A fitted model's guesses for known or invented materials (not calculations).

RaIr2O5 [P-1] was studied in ML-r²SCANh, where its predicted minimum direct band gap equals 1.0 eV.